Machine-learning estimates, not calculations

When P on As's site next to Zn on Al's site in zinc-blende AlAs in F-43m is calculated with ML-estimated HSE, the binding energy of the complex (energy cost of separating the pair) for P(As)[0] + Zn(Al)[-] ⇌ (P(As)–Zn(Al))[-] is 0.1 eV. When Te at a substitutional site neighboring a H interstitial defect in diamond-cubic germanium in Fd-3m is calculated with surrogate HSE, the binding energy of the complex (energy cost of separating the pair) for p-type limit, E_F = E_v is 0.41 eV. We ran estimated HSE on P incorporated on the O sublattice neighboring a Mn interstitial defect in wurtzite zinc oxide (remark: shallow levels aren't counted) and found that its double donor level (2+/+) below E_c is 1.19 eV. When Vac(F)-mediated Cl(F) diffusion in CaF2 (calcium fluoride) in Fm-3m (fluorite-type, 1+ charge state) is calculated with estimated HSE, the migration barrier is 1.78 eV. When Se migration by the vacancy mechanism in SiO2 in P3221 (α-quartz, on O's site, paired with a vacancy of O, charge 0) is calculated with ML-r²SCAN, the migration barrier is 4.83 eV. We ran ML-HSE on Mo incorporated on the Ga sublattice neighboring a N interstitial defect in beta-gallium(III) oxide in C2/m (remark: shallow levels aren't counted) and found that its triple donor level (3+/2+) above E_v is 0.98 eV. When Li on C's site next to N on C's site in 4H-SiC in P63mc is calculated with estimated HSE, the binding energy of the complex (energy cost of separating the pair) for Li(C)[-] + N(C)[+] ⇌ (Li(C)–N(C))[0] is 1.1 eV. We ran ML-predicted r²SCAN on Fe(i) migration in AlN (aluminum nitride) in P63mc (wurtzite, 1+ charge state) and found that its migration barrier is 1.3 eV. We ran ML-predicted r²SCAN on Na(i) migration in GaP (gallium phosphide) in F-43m (zinc-blende, 1+ charge state) and found that its migration barrier is 1.02 eV. We ran surrogate HSE on a Cr interstitial defect neighboring a Na interstitial defect in alpha-aluminum oxide in R-3c (remark: shallow levels aren't counted) and found that its donor level (+/0) above E_v is 6.83 eV. When Fe on Hf's site next to interstitial Co in monoclinic HfO2 in P21/c is calculated with estimated HSE, the binding energy of the complex (energy cost of separating the pair) for Fe(Hf)[-] + Co(i)[2+] ⇌ (Fe(Hf)–Co(i))[+] is 1.13 eV. We ran ML-HSE on W incorporated on the Ga sublattice neighboring Zr incorporated on the Ga sublattice in wurtzite gallium nitride and found that its binding energy of the complex (energy cost of separating the pair) for W(Ga)[0] + Zr(Ga)[+] ⇌ (W(Ga)–Zr(Ga))[+] is 0.29 eV. When Be(i) migration in BAs (boron arsenide) in F-43m (zinc-blende, 2+ charge state) is calculated with estimated r²SCAN, the migration barrier is 1.11 eV. We ran surrogate HSE on Be incorporated on the Zr sublattice neighboring Mg incorporated on the Zr sublattice in m-zirconium dioxide and found that its binding energy of the complex (energy cost of separating the pair) for Be(Zr)[-] + Mg(Zr)[0] ⇌ (Be(Zr)–Mg(Zr))[-] is 1.37 eV. We ran estimated HSE on C on As's site next to In on Ga's site in zinc-blende GaAs in F-43m and found that its binding energy of the complex (energy cost of separating the pair) for C(As)[-] + In(Ga)[0] ⇌ (C(As)–In(Ga))[-] is 0.07 eV. When Mg incorporated on the Sn sublattice neighboring a F interstitial defect in rutile tin dioxide in P42/mnm is calculated with ML-predicted HSE, the binding energy of the complex (energy cost of separating the pair) for Mg(Sn)[+] + F(i)[0] ⇌ (Mg(Sn)–F(i))[+] is 1.21 eV. When Co(i) migration in Cu2O (copper(I) oxide) in Pn-3m (cuprite, 2+ charge state) is calculated with ML-predicted r²SCAN, the migration barrier is 0.53 eV. When Si incorporated on the B sublattice neighboring a Cl interstitial defect in BN (boron nitride) in F-43m is calculated with ML-HSE (remark: shallow levels aren't counted), the donor level (+/0) above E_v is 3.2 eV. When Na on In's site next to a vacancy of Zn in InGaZnO4 in P2/m (an ordered alloy) is calculated with ML-predicted HSE, the binding energy of the complex (energy cost of separating the pair) for Na(In)[2-] + Vac(Zn)[2-] ⇌ (Na(In)–Vac(Zn))[4-] is -1.31 eV. We ran ML-predicted HSE on Nb incorporated on the Zn sublattice neighboring a Zn interstitial in cubic zinc sulphide (remark: shallow levels aren't counted) and found that its donor level (+/0) above E_v is 2.63 eV. When a vacancy neighboring a Li interstitial defect in cubic diamond (carbon) is calculated with estimated HSE (remark: shallow levels aren't counted), the acceptor level (0/-) above E_v is 2.59 eV. We ran ML-predicted r²SCAN on Mo(i) migration in GeO2 (germania) in P42/mnm (rutile, 2+ charge state) and found that its migration barrier is 1.84 eV. We ran ML-predicted HSE on Na incorporated on the La sublattice neighboring Zn incorporated on the La sublattice in hexagonal lanthana and found that its binding energy of the complex (energy cost of separating the pair) for neutral pair from neutral constituents is 0.8 eV. We ran ML-predicted HSE on Ag on In's site next to Sr on Ga's site in CuAu-I ordered InGaAs2 in P-4m2 (an ordered alloy) (remark: shallow levels aren't counted) and found that its acceptor level (0/-) above E_v is 0.17 eV. We ran surrogate HSE on La incorporated on the Si sublattice neighboring Zr incorporated on the Si sublattice in beta-silicon nitride in P63/m and found that its binding energy of the complex (energy cost of separating the pair) for La(Si)[+] + Zr(Si)[0] ⇌ (La(Si)–Zr(Si))[+] is 0.51 eV. We ran estimated HSE on Zn incorporated on the Zr sublattice neighboring a Zr vacancy defect in ordered Hf0.5Zr0.5O2 in Pc (an ordered alloy) (remark: shallow levels aren't counted) and found that its double acceptor level (-/2-) above E_v is 1.49 eV. We ran ML-HSE on N incorporated on the O sublattice neighboring a K interstitial defect in ZrSiO4 (zirconium silicate) in I41/amd and found that its binding energy of the complex (energy cost of separating the pair) for E_F = E_v + E_g/2 is 0.64 eV. We ran ML-estimated HSE on a Cr interstitial defect neighboring a Cu interstitial defect in c-silicon and found that its binding energy of the complex (energy cost of separating the pair) for n-type limit, E_F = E_c is 0.66 eV. When Ag incorporated on the Cd sublattice neighboring a C interstitial defect in sphalerite-type cadmium telluride is calculated with estimated HSE, the binding energy of the complex (energy cost of separating the pair) for Ag(Cd)[-] + C(i)[2+] ⇌ (Ag(Cd)–C(i))[+] is 0.94 eV. We ran ML-estimated HSE on Li incorporated on the W sublattice neighboring Sn incorporated on the W sublattice in 2H-tungsten disulfide in P63/mmc and found that its binding energy of the complex (energy cost of separating the pair) for Li(W)[-] + Sn(W)[-] ⇌ (Li(W)–Sn(W))[2-] is 0.52 eV. When Ga incorporated on the O sublattice neighboring a F interstitial defect in Si2N2O (disilicon dinitride oxide) in Cmc21 is calculated with ML-HSE, the binding energy of the complex (energy cost of separating the pair) for Ga(O)[+] + F(i)[0] ⇌ (Ga(O)–F(i))[+] is 3.38 eV. We ran estimated HSE on Co(i) migration in Y2O3 (yttria) in Ia-3 (bixbyite, 3+ charge state) and found that its migration barrier is 1.61 eV.